Surrogate-model predictions

crystal	space group	case	method	remark	result
A-type La2O3	-	pair made of lanthanum-site indium and the oxygen vacancy	estimated HSE06	-	association energy for n-type limit, E_F = E_c (positive if bound) 0.18 eV
beta-Si3N4	-	pair made of silicon-site potassium and silicon-site phosphorus	ML-predicted HSE06	shallow levels aren't counted	charge-state transition level (+/0) referenced to the VBM 0.8 eV
4H-SiC	-	pair made of carbon-site magnesium and interstitial chlorine	ML-estimated HSE06	-	association energy for neutral pair from neutral constituents (positive if bound) 3.57 eV
sinoite (Si2N2O)	-	pair made of silicon-site titanium and silicon-site zirconium	ML-predicted HSE06	-	association energy for Ti(Si)^{0} + Zr(Si)^{0} ⇌ (Ti(Si)–Zr(Si))^{0} (positive if bound) 0.22 eV
GaAs	-	pair made of gallium-site lithium and interstitial vanadium	surrogate HSE06	shallow levels aren't counted	charge-state transition level (+/0) referenced to the VBM 0.09 eV
CuAu-I ordered InGaAs2	P-4m2	C on As's site next to Lu on Ga's site, an ordered alloy	estimated HSE06	-	association energy for neutral pair from neutral constituents (positive if bound) 0.26 eV
rutile GeO2	P42/mnm, no. 136	pair made of oxygen-site fluorine and germanium-site lanthanum	estimated HSE06	shallow levels aren't counted	charge-state transition level (+/0) referenced to the VBM 0.56 eV
bixbyite In2O3	-	pair made of indium-site beryllium and an oxygen interstitial	estimated HSE06	shallow levels aren't counted	charge-state transition level (2+/+) referenced to the VBM 0.49 eV
Si	-	pair made of interstitial cobalt and interstitial copper	ML-estimated HSE06	-	association energy for n-type limit, E_F = E_c (positive if bound) 0.64 eV
baddeleyite-type HfO2	-	pair made of interstitial chromium and interstitial fluorine	ML-HSE06	-	association energy for Cr(i)^{+} + F(i)^{-} ⇌ (Cr(i)–F(i))^{0} (positive if bound) 0.55 eV
θ-Al2O3	C2/m, no. 12	pair made of aluminum-site tantalum and an oxygen interstitial	surrogate HSE06	shallow levels aren't counted	charge-state transition level (2+/0) under the CBM 4.75 eV
cubic Sc2O3	-	pair made of scandium-site boron and interstitial hydrogen	estimated HSE06	shallow levels aren't counted	charge-state transition level (+/-) referenced to the VBM 3.7 eV
GaSb	-	vacancy-mediated germanium diffusion on the gallium sublattice, charge state 0	ML-predicted r2SCAN	-	migration barrier 1.69 eV
zincblende BN	-	pair made of nitrogen-site carbon and boron-site yttrium	ML-HSE06	shallow levels aren't counted	charge-state transition level (3+/2+) referenced to the VBM 0.08 eV
Ge	Fd-3m	Ag migration by the vacancy mechanism, diamond-cubic, on Ge's site, paired with a vacancy of Ge, charge -1	surrogate r2SCAN	-	migration barrier 1.24 eV
cubic BAs	F-43m, no. 216	pair made of boron-site sodium and the arsenic vacancy	estimated HSE06	-	association energy for Na(B)^{-} + V(As)^{0} ⇌ (Na(B)–V(As))^{-} (positive if bound) 3.39 eV
monoclinic ZrO2	-	pair made of oxygen-site carbon and zirconium-site indium	ML-HSE06	-	association energy for n-type limit, E_F = E_c (positive if bound) -0.18 eV
ZrHfO4	Pc, no. 7	pair made of hafnium-site carbon and interstitial fluorine, ordered mixed crystal	ML-predicted HSE06	-	association energy for E_F = E_v + E_g/2 (positive if bound) 1.02 eV
MgO	-	pair made of magnesium-site beryllium and the magnesium vacancy	ML-estimated HSE06	shallow levels aren't counted	charge-state transition level (0/-) referenced to the VBM 0.87 eV
diamond (C)	-	pair made of substitutional arsenic and interstitial manganese	surrogate HSE06	-	association energy for As(C)^{+} + Mn(i)^{2+} ⇌ (As(C)–Mn(i))^{3+} (positive if bound) -1.64 eV
α-quartz SiO2	P3221, no. 154	pair made of silicon-site strontium and interstitial fluorine	ML-predicted HSE06	shallow levels aren't counted	charge-state transition level (+/0) referenced to the VBM 1.72 eV
TiSi2	Fddd, no. 70	vacancy-mediated tin diffusion on the silicon sublattice, C54	ML-predicted r2SCAN	-	migration barrier 1.19 eV
GaN	-	pair made of gallium-site yttrium and the nitrogen vacancy	ML-estimated HSE06	-	association energy for Y(Ga)^{0} + V(N)^{3+} ⇌ (Y(Ga)–V(N))^{3+} (positive if bound) 0.42 eV
tetragonal rutile SnO2	-	pair made of tin-site antimony and interstitial nickel	ML-estimated HSE06	-	association energy for neutral pair from neutral constituents (positive if bound) 0.14 eV
2H-MoS2	-	pair made of molybdenum-site beryllium and molybdenum-site gallium	ML-estimated HSE06	shallow levels aren't counted	charge-state transition level (2-/3-) referenced to the VBM 1.1 eV
CdTe	-	zirconium interstitial migration, charge state +3	ML-HSE06	-	migration barrier 1.46 eV
rutile TiO2	P42/mnm, no. 136	pair made of oxygen-site nitrogen and titanium-site silicon	ML-HSE06	-	association energy for N(O)^{7+} + Si(Ti)^{0} ⇌ (N(O)–Si(Ti))^{7+} (positive if bound) 0.87 eV
cubic CaF2	-	pair made of the calcium vacancy and interstitial potassium	ML-estimated HSE06	-	association energy for V(Ca)^{0} + K(i)^{+} ⇌ (V(Ca)–K(i))^{+} (positive if bound) 1.54 eV
InP	-	pair made of indium-site silver and phosphorus-site carbon	ML-predicted HSE06	-	association energy for Ag(In)^{0} + C(P)^{-} ⇌ (Ag(In)–C(P))^{-} (positive if bound) 0.18 eV
β-Ga2O3	C2/m, no. 12	pair made of gallium-site indium and gallium-site zinc	ML-HSE06	-	association energy for In(Ga)^{0} + Zn(Ga)^{0} ⇌ (In(Ga)–Zn(Ga))^{0} (positive if bound) 0.03 eV
2H-WS2	P63/mmc	vacancy of W next to interstitial Mn	surrogate HSE06	-	association energy for V(W)^{2-} + Mn(i)^{+} ⇌ (V(W)–Mn(i))^{-} (positive if bound) 3.44 eV
zircon-type HfSiO4	-	pair made of silicon-site tantalum and silicon-site titanium	surrogate HSE06	shallow levels aren't counted	charge-state transition level (2-/3-) referenced to the VBM 6.81 eV